Sc2Ge6PdAu3 (Immm) by ML-r2SCAN meta-GGA → plasma frequency 3.48 eV